Estimates for ideal, clean interfaces

When CrB(111) [Cmcm] grown on ZrH2(101) [I4/mmm] is calculated with estimated r2SCAN+rVV10, the work of separation per unit area is 2.9 J/m^2.

We ran estimated r2SCAN+rVV10 on RbLaS2(0001) [R-3m] grown on Rb2PbCl6(111) [Fm-3m] and found that its work of separation per unit area is 0.4 J/m^2.

When Pm-3m PrMg(100) on Fm-3m YP(100) is calculated with estimated r2SCAN+rVV10, the work of separation per unit area is 1.7 J/m^2.

We ran estimated r2SCAN+rVV10 on Ga(010) on Ta2O5(100) (B-type pentoxide structure) (remark: this method failed a lab check: a work of adhesion's change between two substrates) and found that its interface separation energy is 0.7 J/m^2.